Machine-learning estimates, not calculations

monoclinic hafnium oxide (space group P2$_1$/c), Co–Ta complex (Co$_{i}$–Ta$_{Hf}$) by estimated HSE → binding energy (energy cost of separating the pair) for Fermi energy at the conduction band edge 0.32 eV
3C-silicon carbide, Re interstitial migration, +1 charge state by ML-estimated HSE → migration barrier 2.64 eV
alpha-alumina (space group R$\bar{3}$c), Sn–Li complex (Sn$_{Al}$–Li$_{Al}$) by ML-estimated HSE → binding energy (energy cost of separating the pair) for (Li$_{Al}$–Sn$_{Al}$)$^{1+}$ from Li$_{Al}^{0}$ + Sn$_{Al}^{1+}$ 0.45 eV
wurtzite AlN (space group P63mc), In on Al's site next to Zn on Al's site by ML-predicted HSE → binding energy (energy cost of separating the pair) for (In$_{Al}$–Zn$_{Al}$)$^{0}$ from In$_{Al}^{0}$ + Zn$_{Al}^{0}$ 0.03 eV
diamond-cubic Ge (space group Fd-3m), Be on Ge's site next to Te on Ge's site by ML-predicted HSE → binding energy (energy cost of separating the pair) for (Be$_{Ge}$–Te$_{Ge}$)$^{0}$ from Be$_{Ge}^{2-}$ + Te$_{Ge}^{2+}$ 1.35 eV
monoclinic zirconia (space group P2$_1$/c), Fe–Ta complex (Fe$_{i}$–Ta$_{Zr}$) by surrogate HSE → binding energy (energy cost of separating the pair) for (Ta$_{Zr}$–Fe$_{i}$)$^{1+}$ from Ta$_{Zr}^{1+}$ + Fe$_{i}^{0}$ 0.17 eV
beta-silicon nitride, Ta–Ge complex (Ta$_{Si}$–Ge$_{Si}$) by estimated HSE → binding energy (energy cost of separating the pair) for neutral defects 0.07 eV
β-gallium oxide (space group C2/m), Sn–Ca complex (Sn$_{Ga}$–Ca$_{Ga}$) by surrogate HSE (remark: shallow levels aren't counted) → (1+/0) level relative to the valence band maximum 0.48 eV
ordered Hf$_{0.5}$Zr$_{0.5}$O$_2$ (space group Pc), Sc–La complex (Sc$_{Hf}$–La$_{Zr}$), an ordered alloy by ML-predicted HSE → binding energy (energy cost of separating the pair) for (La$_{Zr}$–Sc$_{Hf}$)$^{1+}$ from La$_{Zr}^{1+}$ + Sc$_{Hf}^{0}$ 1.1 eV
molybdenite (molybdenum disulfide) (space group P6$_3$/mmc), N–Mg complex (N$_{S}$–Mg$_{Mo}$) by surrogate HSE → binding energy (energy cost of separating the pair) for Fermi energy at the valence band edge 0.7 eV